A fitted model's guesses for real and hypothetical materials (not first-principles results):

[ML-r²SCAN+rVV10] amorphous Zr44Ge14Si12Te30 (remark: a learned potential made the glass): formation energy per atom = -0.63 eV atom⁻¹
[ML-r2SCAN] Al15Fe52Si10Ta23 glass (remark: a learned potential made the glass): formation energy per atom = -0.03 eV atom⁻¹
[ML-r²SCAN+rVV10] amorphous Zn0.41Sn0.33In0.26O1.46 (remark: a learned potential made the glass): formation energy per atom = -1.70 eV atom⁻¹
[ML-r²SCAN+rVV10] amorphous Si0.4Al0.3Zr0.3OxNy (N/(N+O) = 0.45) (remark: a learned potential made the glass): formation energy per atom = -2.32 eV atom⁻¹
[ML-r²SCAN+rVV10] amorphous As41Ge5Se54 (remark: a learned potential made the glass): formation energy per atom = -0.05 eV atom⁻¹
[ML-r²SCAN+rVV10] amorphous Si0.56B0.29Al0.15OxNy (N/(N+O) = 0.48) (remark: a learned potential made the glass): formation energy per atom = -1.91 eV atom⁻¹
[ML-r²SCAN+rVV10] amorphous Hf25Ge16Se59 (remark: a learned potential made the glass): formation energy per atom = -0.97 eV atom⁻¹
[ML-r²SCAN+rVV10] amorphous Ge27S11Se62 (remark: a learned potential made the glass): formation energy per atom = -0.17 eV atom⁻¹
[ML-r²SCAN+rVV10] amorphous Y0.39Hf0.31Zr0.22Ta0.08O1.845 (remark: a learned potential made the glass): formation energy per atom = -3.73 eV atom⁻¹
[ML-r²SCAN+rVV10] amorphous Hf0.81Ta0.19O2.095 (remark: a learned potential made the glass): formation energy per atom = -3.59 eV atom⁻¹
[ML-r²SCAN+rVV10] amorphous Al0.69Si0.29Ca0.02OxNy (N/(N+O) = 0.68) (remark: a learned potential made the glass): formation energy per atom = -1.84 eV atom⁻¹
[ML-r2SCAN] amorphous Fe85B4Co5Zr6 (remark: a learned potential made the glass): formation energy per atom = 0.09 eV atom⁻¹
[ML-r²SCAN+rVV10] amorphous Pb60Se40 oxide (remark: a learned potential made the glass): formation energy per atom = -1.27 eV atom⁻¹
[ML-r2SCAN] Ca67Si18Zr15 glass (remark: a learned potential made the glass): formation energy per atom = -0.07 eV atom⁻¹
[ML-r²SCAN+rVV10] amorphous Zn66Ga32P2 oxide (remark: a learned potential made the glass): formation energy per atom = -1.75 eV atom⁻¹
[ML-r²SCAN+rVV10] amorphous Ge36Si17Te47 (remark: a learned potential made the glass): formation energy per atom = 0.08 eV atom⁻¹
[ML-r²SCAN+rVV10] amorphous Se12Si20Te68 (remark: a learned potential made the glass): formation energy per atom = 0.00 eV atom⁻¹
[ML-r²SCAN+rVV10] amorphous Ag22Te78 (remark: a learned potential made the glass): formation energy per atom = 0.07 eV atom⁻¹
[ML-r2SCAN] Co23Ge26Zr51 glass (remark: a learned potential made the glass): formation energy per atom = -0.42 eV atom⁻¹
[ML-r²SCAN+rVV10] amorphous Si0.78P0.12B0.1O2.01 (remark: a learned potential made the glass): formation energy per atom = -2.84 eV atom⁻¹
[ML-r²SCAN+rVV10] amorphous Ge34S30Sc36 (remark: a learned potential made the glass): formation energy per atom = -1.08 eV atom⁻¹
[ML-r²SCAN+rVV10] amorphous Zr0.37Si0.34Hf0.29O2 (remark: a learned potential made the glass): formation energy per atom = -3.41 eV atom⁻¹
[ML-r²SCAN+rVV10] amorphous Ga10Ge56Te34 (remark: a learned potential made the glass): formation energy per atom = 0.04 eV atom⁻¹
[ML-r2SCAN] B31Co58Zr11 glass (remark: a learned potential made the glass): formation energy per atom = -0.15 eV atom⁻¹